| Formula | Method | Interface energy [J/m²] |
|---|---|---|
| TaSi$_2$ in contact with SiGe(110) | ML-r²SCAN | 1.62 |
| ZrNi2Ga on Si(110) | ML-r²SCAN | 0.07 |
| Nb3Au2 on diamond(111) | ML-r²SCAN | 3.12 |
| LaTe on InGaP2(001) | ML-r²SCAN | -0.02 |